ML-r²SCAN with HSE06 band edges predicts that a PdPb₂/ZnTe(001) Schottky contact (remark: this method failed a lab check) has an n-type Schottky barrier height of 1.28 eV.
ML-r²SCAN with HSE06 band edges gives a Mo₅Si₃/GaN(0001) Schottky contact (remark: this method failed a lab check) an n-type Schottky barrier height of 1.02 eV.